Properties predicted by machine learning (not calculations):

## Ta₉H₁₄N₂O₆ in P2₁, No. 4
ML-r2SCAN+rVV10 results
predicted band gap: 0.00 eV

## Sc2MnPd9 in P4/mmm
ML-DFT (r2SCAN) results
formation energy: -0.69 eV/atom